Estimates, from a fitted model

# ML-estimated refractive index; ML-estimated thermal conductivity k [W m⁻¹ K⁻¹]
ScCoO3: 2.52, 7.3
Rb4TbBr7: 1.63, 0.59
Cs2Co2S3O12: 1.60, 2.03
Ba2 Li1 N3 Zn2 [C2/c, no. 15]: 2.65, 2.22
H4 O6 Tl2 W1: 1.90, 0.76
NaSbH2O4: 1.70, 2.76
F6 Ge1 Tl2: 1.61, 1.11
Ag2 Cl4 Co1: 1.92, 0.58
Na1.84P0.16O: 1.67, 2.79
Al2 F9 H3: 1.33, 4.59
CsIO2: 1.76, 1.16
B1 Bi1 O4 Ti1: 2.37, 2.31
F12 Hf3 O1 Tl2: 1.68, 1.04
Rb2Sr2Se3O12: 1.59, 1.24
H12 Li2 Mo2 O14 Sr1: 1.66, 1.41
Be4 Na3 Nb1 O12 Te2: 1.79, 1.63